Predictions of a model fitted to DFT for real and hypothetical materials (not first-principles results)

ML-r2SCAN+rVV10 gives melt-quenched amorphous Al₀.₅₉Y₀.₂₅Zr₀.₁₁Si₀.₀₅O₀.₇₉N₀.₅₂₇ (remark: a learned potential made the glass) a density ρ of 4.01 g/cm³.
ML-r2SCAN+rVV10 predicts that triclinic Cs2 Ga4 K1 O8 Rb1 (space group P1) (temperature: 300) has an average lattice thermal conductivity κL at 300 K without isotope scattering (Boltzmann transport equation, r2SCAN) of 1.06 W m-1 K-1.
ML-r2SCAN+rVV10 predicts that the Sr (001)/Ta₂O₅ (100) (B-type pentoxide structure) interface (remark: this method failed a lab check) has a work of separation W_sep of 1.54 J/m².
ML-DFT (r2SCAN) predicts that tetragonal Cu1 Rh2 Ti3 (space group P4/mmm) has a B0 of 177 GPa.
ML-DFT (r2SCAN) predicts that rhombohedral B6 Ba2 Be1 O12 (space group R3̄) has an effective mass of electrons of 0.59 mₑ.
ML-r2SCAN with HSE06's shift gives melt-quenched amorphous Ge₄Se₉₆ (remark: a learned potential made the glass; this method failed a lab check) a predicted Tauc optical gap of 1.51 eV.
ML-DFT (r2SCAN) predicts that Rb2NaTlF6 (space group Fm-3m) (remark: without LO-TO splitting) has a maximum zone-center phonon frequency (no LO-TO splitting) of 483 cm-1.
ML-DFT (r2SCAN) gives hexagonal Fe1 Pt2 Zr1 (space group P6₃/mmc) a plasma frequency ωp of 3.33 eV.
ML-r2SCAN+rVV10 with HSE06 band edges predicts that the TiAl (101)/Sc₂Si₂O₇ (110) (thortveitite structure) interface has a Schottky barrier to the conduction band of 1.50 eV.
ML-hybrid DFT (HSE06) predicts that rhombohedral Ge1 Mg1 O6 Y2 (space group R3̄) (remark: without LO-TO splitting) has a maximum zone-center phonon frequency (no LO-TO splitting) of 716 cm-1.
ML-DFT (r2SCAN) gives Mg5Cl2O12 (space group P1) an effective mass of electrons of 0.69 mₑ.
ML-hybrid DFT (HSE06) gives monoclinic Cs1 Fe1 Se2 (space group C2/c) a predicted electronic band gap of 2.15 eV.
ML-r2SCAN+rVV10 predicts that hexagonal Al₅C₃N (0001)/orthorhombic NbB (001) (remark: this method failed a lab check) has a work of separation W_sep of 2.30 J/m².
ML-r2SCAN+rVV10 predicts that the rhombohedral Bi2 Cd1 S4 (0001) surface (space group R3̄m) has an E_surf of 0.14 J/m².
an ML model of a dielectric-dependent hybrid + spin-orbit coupling predicts that the KSb₀.₅Ta₀.₅O₃/Ag₀.₅K₀.₅NbO₃ heterojunction, (001) orientation, at the in-plane lattice constant of YScO₃ (remark: this method failed a lab check) has an electron barrier from KTa₀.₅Sb₀.₅O₃ into K₀.₅Ag₀.₅NbO₃ of -1.60 eV.
ML-hybrid DFT (HSE06) gives tetragonal Ir1 Re2 Rh1 Si2 Ti2 (space group P4̄m2) a predicted electronic band gap of 0.58 eV.
ML-DFT (r2SCAN) predicts that amorphous Si91Sr6Hf3 oxynitride with 31% N (remark: a learned potential made the glass) has a formation energy E_f of -2.28 eV atom⁻¹.
ML-r2SCAN+rVV10 with HSE06 band edges gives V(S) in rhombohedral ordered Sn₀.₉₃₇₅Si₀.₀₆₂₅S₂ (space group R3̄m) (Δμ at the growth limit of lowest defect ΔHf) (remark: further charges may be stable) a formation energy with the Fermi level at midgap of 0.76 eV.
ML-hybrid DFT (HSE06) gives tetragonal Fe2 Ga1 Re1 (space group I4/mmm) a predicted electronic band gap of 0.00 eV.
ML-DFT (r2SCAN) gives amorphous Ni62Co26Hf12 (remark: a learned potential made the glass) a density ρ of 10.28 g/cm³.
ML-DFT (r2SCAN) gives HoLu2Ga3Mo3O18 (space group Amm2) (remark: 4f levels left out) a predicted electronic band gap of 2.84 eV.
ML-r2SCAN+rVV10 with HSE06 band edges predicts that the tetragonal BaS₃ (100)/cubic SiC₂N₄ (100) interface has a hole barrier from BaS₃ into SiC₂N₄ of 1.39 eV.
ML-HSE06 + spin-orbit coupling predicts that Hg0.5625Mg0.4375S/GaAs0.5Sb0.5 on InP(001) (remark: this method failed a lab check) has a hole barrier from Hg₀.₅₆₂₅Mg₀.₄₃₇₅S into GaAs₀.₅Sb₀.₅ of -1.51 eV.
ML-DFT (r2SCAN) predicts that Zn2Cu3Mo5Pt30 (space group P63mc) has a plasma frequency ωp of 2.55 eV.